Estimates for ideal, clean interfaces

At the surrogate r²SCAN+rVV10 level, P213 RhSi(111) on Pm-3m TiRe(111) shows an ideal work of separation of 4.99 J/m^2.
At the surrogate r²SCAN+rVV10 level, a Pb (111)/LiYF4 (101) (scheelite structure) stack (remark: this method failed a lab check: a work of adhesion's change between two substrates) shows an ideal work of separation of 0.29 J/m^2.
At the surrogate r²SCAN+rVV10 level, Pm-3m YPt3(110) on Pmc21 ScAlN2(010) [wurtzite (10-10)] (remark: this method failed a lab check: work of separation) shows an ideal work of separation of 2.71 J/m^2.
According to surrogate r²SCAN+rVV10, an orthorhombic PtSi (011)/hexagonal Zr3Al3C5 (0001) junction has an ideal work of separation of 2.84 J/m^2.
At the surrogate r²SCAN+rVV10 level, P-3m1 HfTe2(0001) on Cmc21 Ag2GeS3(110) (remark: this method failed a lab check: work of separation) shows an ideal work of separation of 0.25 J/m^2.
At the surrogate r²SCAN+rVV10 level, a Ga (010)/YOF (0001) (rhombohedral oxyfluoride structure) stack (remark: this method failed a lab check: a work of adhesion's change between two substrates) shows an ideal work of separation of 0.28 J/m^2.
According to surrogate r²SCAN+rVV10, a Rh (001)/TiAl-terminated Ti3AlN (111) (antiperovskite structure) stack (remark: this method has passed no lab check, and failed one on pairs that react) has an ideal work of separation of 6.14 J/m^2.
According to surrogate r²SCAN+rVV10, a face-centered cubic Ag (111)/chalcopyrite CaGeN2 (110) junction (remark: this method failed a lab check: work of separation) has an ideal work of separation of 0.94 J/m^2.
According to surrogate r²SCAN+rVV10, a rhombohedral CaUO4 (01-12)/hexagonal GaN (10-10) junction has an ideal work of separation of 1.14 J/m^2.
At the surrogate r²SCAN+rVV10 level, a tetragonal Mo2N (101)/tetragonal TaRu (101) junction shows an ideal work of separation of 5.17 J/m^2.
At the surrogate r²SCAN+rVV10 level, a tetragonal TiGa3 (001)/orthorhombic CuSe2 (010) junction shows an ideal work of separation of 2.3 J/m^2.
At the surrogate r²SCAN+rVV10 level, a tetragonal Ba2SnO4 (001)/tetragonal GeO2 (100) junction shows an ideal work of separation of 0.4 J/m^2.
According to surrogate r²SCAN+rVV10, an oP10-CrB4 (001)/cubic ZnS (110) junction (remark: this method failed a lab check: work of separation) has an ideal work of separation of 1.42 J/m^2.